Machine-learning estimates, not calculations

With estimated r2SCAN+rVV10, we obtain for the hexagonal MoTe2(0001)/B3 AlSb(110) interface an ideal work of separation (W_sep) of 0.2 J/m2.
With estimated r2SCAN+rVV10, we obtain for the monoclinic Sr2B2O5(101)/rhombohedral RhF3(01-12) interface an ideal work of separation (W_sep) of 0.89 J/m2.
Calculations on the tetragonal TiAlN2(110) [rock salt (100)]/cubic Ir(110) interface with estimated r2SCAN+rVV10 yield an ideal work of separation (W_sep) of 3.27 J/m2.
Calculations on Zr(0001) deposited on rhenium diboride-type ReB2(10−10) with estimated r2SCAN+rVV10 (remark: this method has passed no lab check, and failed one on pairs that react) yield a separation work of 5.5 J/m2.
With estimated r2SCAN+rVV10, we obtain for the cubic ScSe(100)/orthorhombic Y3TaO7(010) interface (remark: this method failed a lab check: work of separation) an ideal work of separation (W_sep) of 0.95 J/m2.
Calculations on the tetragonal Nb5Te4(110)/tetragonal Ba3SiO5(001) interface with estimated r2SCAN+rVV10 (remark: this method failed a lab check: work of separation) yield an ideal work of separation (W_sep) of 0.95 J/m2.
With estimated r2SCAN+rVV10, we obtain for the fcc Cu(100)/orthorhombic BaBr2(001) interface (remark: this method failed a lab check: work of separation) an ideal work of separation (W_sep) of 0.61 J/m2.
With estimated r2SCAN+rVV10, we obtain for P63/mcm Zr5Si3(10-11) on I4/mcm Ta2Ni(101) an ideal work of separation (W_sep) of 4.34 J/m2.
With estimated r2SCAN+rVV10, we obtain for the rhombohedral RbPrSe2(0001)/rhombohedral Ga2O3(0001) interface an ideal work of separation (W_sep) of 0.7 J/m2.
Calculations on Pm-3m Ba3SnO(100) on Pnma NaMgF3(101) with estimated r2SCAN+rVV10 (remark: this method failed a lab check: work of separation) yield an ideal work of separation (W_sep) of 1.15 J/m2.
With estimated r2SCAN+rVV10, we obtain for R-3m TlBiTe2(10-14) on Fd-3m Si(110) an ideal work of separation (W_sep) of 1.22 J/m2.
With estimated r2SCAN+rVV10, we obtain for the rutile-type IrO2(100)/TiSi2(001) [Cmcm] interface an ideal work of separation (W_sep) of 4.16 J/m2.
With estimated r2SCAN+rVV10, we obtain for the A15 W(111)/rhombohedral Cs2O(0001) interface (remark: this method failed a lab check: work of separation) an ideal work of separation (W_sep) of 1.34 J/m2.
With estimated r2SCAN+rVV10, we obtain for the cubic Ca(100)/face-centered cubic Rh(100) interface an ideal work of separation (W_sep) of 3.19 J/m2.
Calculations on the orthorhombic ZrPtGe(100)/rhombohedral NaHoS2(10-14) interface with estimated r2SCAN+rVV10 (remark: this method failed a lab check: work of separation) yield an ideal work of separation (W_sep) of 1.92 J/m2.
Calculations on the cubic CoGa(110)/layered LiNbO2(0001) interface with estimated r2SCAN+rVV10 (remark: this method failed a lab check: work of separation) yield an ideal work of separation (W_sep) of 1.02 J/m2.
With estimated r2SCAN+rVV10, we obtain for the face-centered cubic Pt(111)/hexagonal NiSb(0001) interface an ideal work of separation (W_sep) of 3.85 J/m2.
Calculations on the MgCu2-type ZrW2(110)/B2 YbIn(100) interface with estimated r2SCAN+rVV10 yield an ideal work of separation (W_sep) of 3.5 J/m2.
With estimated r2SCAN+rVV10, we obtain for the monoclinic NbAs2(001)/cubic V3Si(100) interface an ideal work of separation (W_sep) of 4 J/m2.
With estimated r2SCAN+rVV10, we obtain for the hexagonal WC(11-20)/orthorhombic ScGe2(001) interface an ideal work of separation (W_sep) of 3.2 J/m2.
Calculations on the trigonal NiTe2(0001)/α-Bi2Ti4O11(201) interface with estimated r2SCAN+rVV10 (remark: this method failed a lab check: work of separation) yield an ideal work of separation (W_sep) of 0.3 J/m2.
With estimated r2SCAN+rVV10, we obtain for the hexagonal Zr3Al3C5(0001)/rhombohedral NiBr2(0001) interface (remark: this method failed a lab check: work of separation) an ideal work of separation (W_sep) of 0.63 J/m2.
With estimated r2SCAN+rVV10, we obtain for I4/mmm MoSi2(001) on I4/m Ti4O5(001) an ideal work of separation (W_sep) of 2.34 J/m2.
With estimated r2SCAN+rVV10, we obtain for the cubic YbHg(111)/face-centered cubic Au(111) interface an ideal work of separation (W_sep) of 2.27 J/m2.